Estimates, from a fitted model

For each compound: ML-estimated microhardness [gigapascals]; ML-estimated average volume per atom [Å³]; ML-estimated room-temperature thermal conductivity [W m⁻¹ K⁻¹]; ML-estimated melting temperature [kelvin]; ML-estimated formation enthalpy [eV/atom]
Sr13Sb6SeO7 3.16 27.0 1.56 1748 -2.1
MgTaNb 3.53 18.99 20.1 1707 0.04
Sm2BPd6 4.51 16.08 24.6 1603 -0.80
Ho2Pt2Ge 5.7 19.93 14.7 1912 -1.2
FePdNiPt 2.42 13.33 61 1557 -0.19
Li2SbAgTe3 (P21/c, no. 14) 1.16 26.7 0.490 799 -0.53
TaFeC2 16.2 9.84 17.9 2127 -0.25
I-43m Cu12Sb4Se13 1.95 21.1 0.59 871 -0.25
Co2MoC4 17.3 9.05 25.2 1797 0.07
Mn0.3Al20.2V1.7 (Fd-3m, no. 227) 3.62 16.51 17.0 1114 -0.13
Rh0.1Co0.9Si2 10.3 13.01 51 1562 -0.36
CoB4 21.5 7.27 33.8 1800 -0.18
TbOs2 8.1 17.89 10.3 2571 -0.27
LaSiRh3 (Pm-3m, no. 221) 4.47 16.74 20.6 1737 -0.8
Mg2.99Er0.01Sb2 0.60 26.3 1.61 1265 -0.49
Nb2B3 26.0 10.09 83 3202 -0.8
CrMnSeCoNi (Fm-3m, no. 225) 3.55 13.68 4.41 1252 -0.31
SrDyAgSe3 1.73 25.4 1.03 1508 -1.7
Tl4AsSe3 0.86 28.5 0.378 701 -0.29
MnFe6 3.09 12.08 35.4 1593 0.00
Yb2Ba3Ge6 2.99 27.8 1.29 1307 -0.72
Ti0.87V0.13C 31.7 10.26 30.2 2966 -0.9